{"compound": "BiScTeO6", "space_group": "P-31c", "method": "ML-r2SCAN meta-GGA", "formation energy with spin-orbit coupling [eV/atom]": -1.9}
{"compound": "Na2Y2SiS6", "space_group": "C2/m, no. 12", "method": "ML-r2SCAN meta-GGA", "formation energy with spin-orbit coupling [eV/atom]": -1.7}